Estimates from a network trained on simulations for known or invented materials (not first-principles results)

We ran ML-HSE06 hybrid DFT on mercury tungsten fluoride (HgWF6) (P-1) and found that its estimated energy band gap is 2.4 eV.

When chromium vanadium selenide (Cr3VSe4) (P-43m) is calculated with ML-HSE06 hybrid DFT, the estimated energy band gap is 0.1 eV.

We ran ML-HSE06 hybrid DFT on calcium beryllium tin arsenide (CaBeSn2As4) (I-4) and found that its estimated energy band gap is 1.0 eV.

When lutetium gallium oxide (LuGaO2) (R-3m) is calculated with ML-HSE06 hybrid DFT, the estimated energy band gap is 0.1 eV.

We ran ML-G0W0 with spin-orbit coupling on RbSbTe2 (R-3m) and found that its estimated energy band gap is 1.1 eV.

We ran ML-HSE06 hybrid DFT on NaAsNb12O33 (Amm2) and found that its estimated energy band gap is 3.1 eV.

We ran ML-HSE06 hybrid DFT on MnH2 (Fd-3m) and found that its estimated energy band gap is 2.1 eV.

We ran ML-HSE06 hybrid DFT on SrHfSi2O7 (P21/c) and found that its estimated energy band gap is 6.9 eV.

When H20PbC16N4O6 (P1) is calculated with ML-HSE06 hybrid DFT, the estimated energy band gap is 3.9 eV.

We ran ML-HSE06 hybrid DFT on cesium ruthenium iridium oxide (CsRuIr2O6) (Cmcm) and found that its estimated energy band gap is 0.9 eV.

When potassium cadmium telluride (K2CdTe2) (P2_1/c) is calculated with ML-HSE06 hybrid DFT, the estimated energy band gap is 2.4 eV.

We ran ML-HSE06 hybrid DFT on Si2GaC4NI2 (C2) and found that its estimated energy band gap is 1.2 eV.

When silver manganese gallium telluride (AgMnGaTe3) (Cm) is calculated with ML-HSE06 hybrid DFT, the estimated energy band gap is 1.2 eV.

We ran ML-HSE06+D3 on strontium gallium sulfide (SrGaS3) (Pbca) and found that its estimated energy band gap is 3.1 eV.

We ran ML-GW (G0W0@r2SCAN) on silver titanium oxide (Ag2Ti12O25) (P1) and found that its estimated energy band gap is 3.3 eV.

When rubidium scandium plutonium sulfide (Rb2ScPuS4) (P2/m) is calculated with ML-HSE06 hybrid DFT, the estimated energy band gap is 2.1 eV.